Properties predicted by machine learning:

1. Au3Fe(NO2)4(NO3)16 (space group P-1), (-111) surface: ML-r²SCAN+rVV10 E_vac − E_VBM 7.86 eV
2. Lu2SnS5 (space group Pmmn), at 300 K: ML-r²SCAN isotopically pure lattice thermal conductivity 5.1 W/m-K
3. hexagonal Co(0001) grown on Nb(110): ML-r²SCAN+rVV10 (remark: this method failed a lab check) interfacial work of separation 4.69 J/m2
4. triclinic VMgO4 (space group P-1, #2): ML-HSE06 predicted E_gap 4.17 eV
5. tetragonal CoVNb6 (space group I4/mmm, #139): ML-r²SCAN shear modulus G 51 GPa
6. monoclinic GaRbPo2 (space group C2/c, #15): ML-r²SCAN (remark: without LO-TO splitting) highest-frequency Γ mode without LO–TO splitting 200 cm-1
7. Ni3Sn4/BP(110) stack: ML-r²SCAN with HSE06 band edges (remark: this method failed a lab check) φBn 1.37 eV
8. β-AlIn0.5Ga0.5O3/β-Al1.25In0.25Ga0.5O3 grown on β-Ga2O3(001): an ML model of a dielectric-dependent hybrid with spin–orbit coupling (remark: this method failed a lab check) valence band lineup (β-AlIn0.5Ga0.5O3 measured from β-Al1.25In0.25Ga0.5O3) 0.26 eV
9. triclinic TaTiSrRbO6 (space group P1, #1): ML-r²SCAN ion-clamped dielectric constant 4.75
10. tetragonal W4Ir16MoZn8V3 (space group P-4m2, #115): ML-HSE06 predicted E_gap 0.00 eV
11. BaZr6O13 (space group C2/m): ML-r²SCANh ion-clamped dielectric constant 4.04
12. In0.5Ga0.5P/Al0.9375Ga0.0625P grown on GaP0.75Sb0.25(001): ML-HSE06 with spin–orbit coupling (remark: this method failed a lab check) valence band lineup (In0.5Ga0.5P measured from Al0.9375Ga0.0625P) 0.46 eV
13. AgIn5Se8(001)/CaCl2(110) heterointerface: ML-r²SCAN+rVV10 with HSE06 band edges valence band lineup (AgIn5Se8 measured from CaCl2) 2.78 eV
14. glassy P2O5-SnO2-BaO (molar ratio 25.8:39:35.2): ML-r²SCAN+rVV10 (remark: a learned potential made the glass) energy of formation from the elements -2.49 eV per atom
15. glassy Si0.53Ca0.29Hf0.18O0.68N0.68: ML-r²SCAN+rVV10 (remark: a learned potential made the glass) material density 4.19 g cm⁻³
16. Li2MgGeF8 (space group P-6m2): ML-r²SCAN (remark: without LO-TO splitting) highest-frequency Γ mode without LO–TO splitting 665 cm-1
17. monoclinic Sc3SbSe2 (space group C2/c, #15): ML-r²SCAN E_form -1.57 eV per atom
18. SrSnP2O7 (space group P21/c), (001) surface, from the bulk band edges: ML-r²SCAN+U E_vac − E_VBM 6.59 eV
19. ThS2(001)/ZnGeN2(010) heterointerface: ML-r²SCAN+rVV10 with HSE06 band edges valence band lineup (ThS2 measured from ZnGeN2) 0.77 eV
20. CaMg2Bi2(10-11) grown on AgCu2PS4(010): ML-r²SCAN+rVV10 (remark: this method failed a lab check) interfacial work of separation 0.48 J/m2
21. Hf5W3Re4Si6 (space group Amm2), (010) surface: ML-r²SCAN vacuum work function 4.22 eV
22. hexagonal Co2LaAs (space group P6/mmm, #191): ML-r²SCAN predicted E_gap 0.00 eV
23. Ni(111) on AlN(11−20) (wurtzite structure): ML-r²SCAN+rVV10 with HSE06 band edges φBn 3.10 eV
24. monoclinic Mo2Zn3ErClO10 (space group C2, #5): ML-GGA-PBEsol K0 67 GPa